Machine-learning estimates, not calculations

ML-predicted HSE06 gives the Al_Ti-Cl_i complex in rutile (TiO2) a reaction energy gain for Al_Ti(0) + Cl_i(+1) → Al_Ti–Cl_i(+1) of 0.54 eV.

surrogate HSE06 predicts that a nearest-neighbor pair of Si in place of one C atom and Sc at a C site in 4H-SiC has a reaction energy gain for Sc_C(-1) + Si_C(0) → Sc_C–Si_C(-1) of -0.03 eV.

ML-predicted HSE06 predicts that the first-neighbour pair formed by the Sr_Sc substitutional defect and the Sc monovacancy in bixbyite Sc2O3 has a binding energy of the pair in charge state 0 of 1.31 eV.

surrogate HSE06 gives an empty Hf lattice site in the first coordination shell of Mo occupying one Hf site in monoclinic HfO2 [P21/c] a binding energy (positive if they attract) (Mo_Hf(+2) + v_Hf(0) → Mo_Hf–v_Hf(+2)) of -0.06 eV.

ML-HSE06 predicts that one P atom in place of a host O atom and an empty In lattice site on neighbouring sites in bixbyite In2O3 has a fixed-charge binding energy for P_O(+4) + v_In(0) → P_O–v_In(+4) of 7.05 eV.

estimated HSE06 predicts that Be on Ga's site next to interstitial Cl in β-Ga2O3 has a binding energy for E_F pinned at mid-gap of 1.45 eV.

surrogate HSE06 gives the V_O-Li_i pair in α-Al2O3 a binding energy for E_F pinned at the valence band's top of -0.47 eV.

estimated HSE06 gives a Cu atom at an interstitial site beside Cl on the Ge site in alpha-Ge a pair binding energy for a Fermi level at the conduction band's bottom of 1.08 eV.

ML-HSE06 gives the 1NN complex of Fe on the Si sublattice with Be at an interstitial site in zircon, ZrSiO4 an association energy for Fe_Si(-2) + Be_i(0) → Fe_Si–Be_i(-2) of 0.79 eV.

ML-estimated HSE06 predicts that the Al_Ga-Mg_Ga complex in zinc-blende GaAs has a binding energy (positive if they attract) (Fermi level at the conduction band's bottom) of -0.01 eV.

ML-HSE06 predicts that a nearest-neighbor pair of a Cl_O substitution and Be at a Hf site in hafnon, HfSiO4 has a fixed-charge binding energy for Be_Hf(-2) + Cl_O(+1) → Be_Hf–Cl_O(-1) of 2.41 eV.

estimated HSE06 predicts that an interstitial Fe atom immediately neighbouring Ni at an interstitial site in wurtzite GaN [P63mc] has a complex binding energy for total charge +2 of -0.07 eV.